Machine-learning estimates, not calculations

With ML-HSE06, we obtain for an interstitial C atom next to La substituting for B in hexagonal BN (remark: shallow levels aren't counted) a transition level above valence band (+1/0) of 1.97 eV.

Calculations on an extra Mn atom between lattice sites in the first coordination shell of a single Cu interstitial in silicon with estimated HSE06 (remark: shallow levels aren't counted) yield a ε(+1/0) above the valence band maximum of 0.7 eV.

Calculations on the H_i-Ni_i pair in 4H-SiC with ML-predicted HSE06 (remark: shallow levels aren't counted) yield a +1/-1 thermodynamic level (from VBM) of 1.92 eV.

With ML-estimated HSE06, we obtain for Cd on Al's site next to interstitial F in α-Al2O3 (remark: shallow levels aren't counted) a +2/+1 thermodynamic level (from VBM) of 0.14 eV.

Calculations on interstitial Ni next to interstitial O in polar orthorhombic HfO2 with ML-estimated HSE06 (remark: shallow levels aren't counted) yield a -1/-2 ionization level above the VBM of 3.54 eV.

Calculations on a nearest-neighbor pair of a Se_N substitution and Hf at a Si site in β-Si3N4 with ML-predicted HSE06 (remark: shallow levels aren't counted) yield an energy of the -2/-3 transition above the valence band top of 5.53 eV.

With ML-predicted HSE06, we obtain for substitutional Ba on the Zr site with Al at a site normally held by Zr as its nearest neighbour in monoclinic ZrO2 (remark: shallow levels aren't counted) an energy of the 0/-1 transition above the valence band top of 0.91 eV.

Calculations on a nearest-neighbor pair of a Co atom at an interstitial site and an In_Ga substitution in zinc-blende GaP with ML-predicted HSE06 (remark: shallow levels aren't counted) yield a ε(0/-1) above the valence band maximum of 2.21 eV.

Calculations on a complex of As substituting for Al and Hf at a site normally held by Al at nearest-neighbour separation in wurtzite AlN with surrogate HSE06 (remark: shallow levels aren't counted) yield a +1/-1 level relative to the VBM of 4.31 eV.

Calculations on interstitial F and one Fe atom in place of a host C atom on neighbouring sites in C (space group Fd-3m) with estimated HSE06 (remark: shallow levels aren't counted) yield a +1/0 charge-state transition energy above the VBM of 1.25 eV.

Calculations on zinc at the lanthanum position neighboring vanadium at an interstitial site in A-type lanthanum(III) oxide with ML-estimated DFT-HSE06 (remark: shallow levels aren't counted) yield a trap level Et − Ev (2+/4+) of 1.28 eV.

Calculations on the V_N-C_i pair in wurtzite GaN (space group P63mc) with ML-HSE06 (remark: shallow levels aren't counted) yield a position of the 0/-1 level above the VBM of 2.83 eV.